Estimates, from a fitted model

Columns: ML-estimated average volume per atom [Å³]; ML-estimated Debye temperature θ_D [kelvin]; ML-estimated thermal conductivity [W/(m K)]; ML-estimated enthalpy of formation [eV/atom]; ML-estimated melting temperature [K]
CsRu2As2: 24 217 8.0 -0.47 1493
Ba2Ga3(AsO)2: 22 258 2.60 -1.56 1452
Zn0.7Cu0.3CrFeO4 (space group Fd-3m): 10.4 541 6.1 -1.94 1746
MoTaPO7: 14.0 398 4.93 -2.53 1633
ZnGaW4O7: 11.5 403 4.07 -1.70 1809
Ag3B6BrO10: 11.3 435 2.17 -2.04 1136
CsH2C10Cl4O2F3: 15.5 183 1.37 -0.56 511
Sr3Zn2Cl2S4: 24 275 1.04 -1.99 1254